Neural-network predictions for real and hypothetical materials

1. rhombohedral Y8FeMo2Pd4Au10 (space group R3m): ML-DFT (r2SCAN) Young's modulus E 103 GPa
2. triclinic ScFeV(As2O7)2 (space group P1), 300 K: ML-r2SCAN+U cutoff frequency for 50% of the phonon heat transport 53.5 cm-1
3. trigonal Sc2MgAg3 intermetallic (space group P-3m1): ML-DFT (r2SCAN) absorption cross section per particle volume (C_abs/V) for a small sphere immersed in water, 400 to 700 nm 28.5 μm²/μm³
4. rhombohedral MnAl2Ru2(PO4)6 (space group R-3): ML-r2SCAN+U and HSE06 total integrated IR intensity 38337 km/mol
5. hexagonal Te6RuP2 (space group P-62m): ML-DFT (r2SCAN) absorption cross section per particle volume (C_abs/V) for a small sphere immersed in water, 400 to 700 nm 9.4 μm²/μm³
6. Au(111) [Fm-3m] deposited on SrTiO3(110) [Pm-3m]: ML-r2SCAN+rVV10 shortest distance across the interface 2.30 Å
7. LiMgAlTeO6 (space group R3): ML-r2SCAN shifted to the HSE06 gap photon energy hν at the 1 per micron onset of direct absorption 5.35 eV
8. tetragonal Ge3Zn2Al (space group P4/mmm): ML-DFT (r2SCAN) interband imaginary permittivity ε″ at 2 eV 18.8
9. monoclinic magnesium bromide (0 0 1) surface (space group C2/m), from the bulk band edges: ML-hybrid DFT (HSE06) CBM depth below vacuum 2.35 eV
10. Sc7Co4Sn7Te4 (space group Imm2): ML-r2SCAN+rVV10 abs(P(E_F)) 1.2 %
11. cubic Co2UIn intermetallic (space group Fm-3m): ML-DFT (r2SCAN) Poisson ratio (ν) 0.303
12. monoclinic Ga2SiS5 (space group P2): ML-r2SCAN and r2SCAN+rVV10 ionic dielectric constant 2.81
13. CoCr3As4 (space group P4/mmm): ML-DFT (r2SCAN) E(lowest non-FM order) − E(FM) -7 meV per magnetic atom
14. Rh(110) [Fm-3m] deposited on Sn2S3(101) [Pnma]: ML-r2SCAN+rVV10 potential step due to the interface dipole 0.06 eV
15. tetragonal Co26Pt3 intermetallic (space group I4/mmm): ML-DFT (r2SCAN) abs(P(E_F)) 66.7 %
16. orthorhombic arsenic pentafluoride (space group Pmmn): ML-r2SCAN+rVV10 shifted to the HSE06 gap predicted onset–gap separation (E_onset − E_gap) 0.463 eV